Task: estimate the ML-r2SCAN+rVV10 result for amorphous Hf0.56Ti0.35Si0.09O2 (remark: a learned potential made the glass).
Answer: ΔE_form -3.51 eV per atom

Q: What does ML-r2SCAN+rVV10 with HSE06 band edges give for monolayer MoSSe (S side down) on TiTe2 (remark: this method failed a lab check)?
A: The n-type Schottky barrier is 0.63 eV.

Task: estimate the ML-r2SCAN with HSE06 band edges result for the AlP(110)/RhAs interface (remark: this method failed a lab check).
Answer: n-type Schottky barrier 0.86 eV

Q: What does ML-DD-RSH-CAM give for B on the N site in monoclinic lithium boron nitride (remark: further charges may be stable)?
A: The (0/-1) acceptor level above the valence band is 3.48 eV.

Task: estimate the ML-r2SCAN with HSE06 band edges result for Li on the Na site in Li1 Na1 Sb2 Se4 [R-3m, No. 166] (remark: further charges may be stable).
Answer: (0/-1) acceptor level above the valence band 0.72 eV

Q: What does ML-RPBE give for the (110) surface of Nb3Ge [Pm-3n]?
A: The E_ads(H) from RPBE is -0.84 eV.

Task: estimate the ML-r2SCAN+rVV10 result for amorphous Ge0.33Se0.62S0.05 (remark: a learned potential made the glass).
Answer: ΔE_form -0.19 eV per atom

Q: What does ML-r2SCAN with HSE06 band edges give for interstitial Cu in CaSiP2 [I-42d] (in the growth that favours it most) (remark: further charges may be stable)?
A: The formation energy with the Fermi level at midgap is 1.11 eV.